Neural-network predictions for materials that may not exist (not calculations):

monoclinic Fr2 O12 Pt3 Sb2 [#6], (001) surface by ML-r2SCAN+rVV10 => ionization potential 3.75 eV
orthorhombic Mo1 O6 Zr2 [#31], (010) surface by ML-r2SCAN+U => ionization potential 5.72 eV
TlTiN3 [Pnma], (11-3) surface by ML-r2SCAN+U+rVV10 => ionization potential 4.52 eV
ZrBr2 [R-3m], (0001) surface by ML-r2SCAN+rVV10 => ionization potential 3.76 eV
orthorhombic Cu1 Li1 S1 Se2 Zr1 [#63], (010) surface by ML-r2SCAN+rVV10 => ionization potential 4.64 eV
tetragonal Cd1 Cu2 F6 [#136], (110) surface by ML-r2SCAN meta-GGA => ionization potential 7.21 eV
orthorhombic Al1 Np1 O4 [#31], (010) surface by ML-r2SCAN+U => ionization potential 6.72 eV
Tm2Ge2O7 [Fd-3m], (100) surface by ML-r2SCAN meta-GGA (remark: 4f levels left out) => ionization potential 5.58 eV
rhombohedral C2 N6 Sr1 Th2 [#166], (01-18) surface by ML-r2SCAN meta-GGA => ionization potential 3.98 eV
SrAgScTe3 [Cmcm], (130) surface by ML-r2SCAN meta-GGA => ionization potential 4.50 eV
monoclinic Mn1 Ni4 O5 [#12], (001) surface by ML-r2SCAN+U => ionization potential 4.44 eV
SnSi26Ge27 [F-43m], (110) surface by ML-r2SCAN meta-GGA => ionization potential 5.06 eV
Y2MoO6 [C2/c], (100) surface by ML-r2SCAN meta-GGA => ionization potential 6.18 eV
tetragonal Ce1 Ge4 O10 [#139], (105) surface by ML-r2SCAN meta-GGA => ionization potential 7.48 eV
monoclinic Hf1 O4 Zr1 [#13], (011) surface by ML-r2SCAN meta-GGA => ionization potential 6.79 eV
InSiPS [Pmn21], (120) surface by ML-r2SCAN meta-GGA => ionization potential 5.38 eV
BaInScSe3 [Cmcm], (130) surface by ML-r2SCAN meta-GGA => ionization potential 4.06 eV
orthorhombic Eu1 I3 In1 [#63], (011) surface by ML-r2SCAN+rVV10 => ionization potential 3.84 eV
orthorhombic B1 Fe1 O5 Zn2 [#55], (201) surface by ML-r2SCAN+U => ionization potential 5.71 eV
tetragonal Mo8 O32 Sn1 Zr7 [#82], (001) surface by ML-r2SCAN+U+rVV10 => ionization potential 5.82 eV
rhombohedral O6 Pu3 Tl1 [#148], (0001) surface by ML-r2SCAN+rVV10 => ionization potential 3.78 eV
trigonal Hf3 Ni1 S6 [#157], (0001) surface by ML-r2SCAN+rVV10 => ionization potential 5.48 eV
orthorhombic Se12 V4 W3 [#51], (100) surface by ML-r2SCAN meta-GGA => ionization potential 5.05 eV
tetragonal Cd1 Ge1 In2 N4 [#121], (100) surface by ML-r2SCAN meta-GGA => ionization potential 5.23 eV
BaSi7N10 [P1], (011) surface by ML-r2SCAN meta-GGA => ionization potential 4.74 eV
Mg2Rh4Si5O18 [Cccm], (130) surface by ML-r2SCAN meta-GGA => ionization potential 5.69 eV
triclinic Mg8 O22 Sc8 Zr1 [#2], (101) surface by ML-r2SCAN meta-GGA => ionization potential 5.87 eV
ZnB2O4 [I-4], (110) surface by ML-r2SCAN+U => ionization potential 7.71 eV
tetragonal Cd2 In1 Rb1 Te4 [#121], (102) surface by ML-r2SCAN meta-GGA => ionization potential 5.13 eV
triclinic Sc1 Se2 Si1 Te1 [#2], (100) surface by ML-r2SCAN+rVV10 => ionization potential 5.77 eV
cubic F6 Ge1 Ti1 [#225], (110) surface by ML-r2SCAN meta-GGA => ionization potential 8.10 eV
Be15Ga4S21 [P31m], (0001) surface by ML-r2SCAN meta-GGA => ionization potential 5.95 eV